These calculated values have been blurred a little, so none is exact.

Result for a pair made of yttrium incorporated on the hafnium sublattice and titanium incorporated on the hafnium sublattice in monoclinic hafnium oxide, approximate DFT-HSE06 level, pairing energy (neutral defects, positive means attraction): about 0.4 eV.
Approximate DFT-HSE06 predicts the pairing energy (neutral defects, positive means attraction) for a pair made of nickel at an interstitial site and indium at a substitutional site in diamond cubic silicon (Fd-3m, #227) to be 0.4 eV.
With the approximate DFT-HSE06 functional, the pairing energy (neutral defects, positive means attraction) for a pair made of yttrium incorporated on the tin sublattice and potassium incorporated on the tin sublattice in romarchite (tin monoxide) works out to 1.22 eV.
Evaluating the pairing energy (neutral defects, positive means attraction) for a pair made of hydrogen at an interstitial site and yttrium incorporated on the calcium sublattice in fluorite calcium fluoride with approximate DFT-HSE06 gives 4.1 eV.
Turning to a pair made of nitrogen incorporated on the oxygen sublattice and nitrogen incorporated on the oxygen sublattice in rutile tin dioxide (P42/mnm, #136), the approximate DFT-HSE06 pairing energy (neutral defects, positive means attraction) amounts to 0.19 eV.
With approximate DFT-HSE06, the pairing energy (neutral defects, positive means attraction) for a pair made of boron incorporated on the gallium sublattice and boron incorporated on the gallium sublattice in hexagonal gallium nitride is about 0.4 eV.
When C on N's site next to Sn on Ga's site in wurtzite GaN (P63mc) is treated with approximate DFT-HSE06, the pairing energy (neutral defects, positive means attraction) is 3.41 eV.
This section concerns a pair made of sulfur incorporated on the arsenic sublattice and copper incorporated on the gallium sublattice in zinc-blende gallium arsenide, whose pairing energy (neutral defects, positive means attraction) in approximate DFT-HSE06 is about 2.02 eV.
Within the approximate DFT-HSE06 approximation, the pairing energy (neutral defects, positive means attraction) for a pair made of beryllium at an interstitial site and phosphorus incorporated on the nitrogen sublattice in wurtzite gallium nitride (P63mc, #186) (remark: the host may rearrange around P_N–Be_i(0)) takes the value about 0.8 eV.
The approximate DFT-HSE06 result for the pairing energy (neutral defects, positive means attraction) of a pair made of lanthanum incorporated on the hafnium sublattice and lanthanum incorporated on the hafnium sublattice in HZO (Pc, #7, ordered alloy phase) (remark: the host may rearrange around La_Hf–La_Hf(0); La_Hf–La_Hf can rearrange into a lower defect) is about 0.6 eV.
Here the pairing energy (neutral defects, positive means attraction) for P on N's site next to a vacancy of N in wurtzite GaN (P63mc) is given by approximate DFT-HSE06 as 1.04 eV.
Based on approximate DFT-HSE06, the pairing energy (neutral defects, positive means attraction) for a pair made of selenium at a substitutional site and boron at a substitutional site in diamond cubic silicon (Fd-3m, #227) is estimated at 1.66 eV.
Property: pairing energy (neutral defects, positive means attraction); system: a pair made of hydrogen at an interstitial site and antimony incorporated on the silicon sublattice in zinc-blende SiGe (ordered alloy phase) (remark: Sb_Si–H_i(0) can rearrange into a lower defect; Sb_Si–H_i can rearrange into a lower defect); approximate DFT-HSE06 value: about 1.08 eV.
Within the approximate DFT-HSE06 approximation, the pairing energy (neutral defects, positive means attraction) for a pair made of tellurium incorporated on the antimony sublattice and silicon incorporated on the antimony sublattice in cubic gallium antimonide takes the value about 0.85 eV.
Approximate DFT-HSE06 | a pair made of strontium incorporated on the zirconium sublattice and magnesium incorporated on the zirconium sublattice in monoclinic zirconia (remark: the host may rearrange around Mg_Zr–Sr_Zr(0); the host may rearrange around Sr_Zr(0)) | pairing energy (neutral defects, positive means attraction) | 0.7 eV
